ML estimates for possibly hypothetical materials (not first-principles results):

ML-r²SCAN run on Na2CuAs2P2O12 in R3, (01-15) surface finished: ionization energy = 7.03 eV
ML-r2SCAN+rVV10 run on (001)-oriented CaNa2S4Sn surface in I-42m, no. 121 finished: ionization energy = 5.37 eV
ML-r²SCAN run on (102)-oriented Mg2MnO8P2 surface in P21/c, no. 14 finished: ionization energy = 5.62 eV
ML-r²SCAN run on (40-1)-oriented Ga4O9Sb2 surface in Cm, no. 8 finished: ionization energy = 6.41 eV
ML-r²SCAN run on (101)-oriented Br6PtZn surface in P-1, no. 2 finished: ionization energy = 6.94 eV
ML-r2SCAN+rVV10 run on (10-11)-oriented CaNbO6Sb surface in P-31c, no. 163 finished: ionization energy = 7.22 eV
ML-r2SCAN+rVV10 run on (011)-oriented Al2BaSe2Te2 surface in Cccm, no. 66 finished: ionization energy = 6.00 eV
ML-r2SCAN+rVV10 run on (001)-oriented LiN2Nb surface in Pmmn, no. 59 finished: ionization energy = 4.70 eV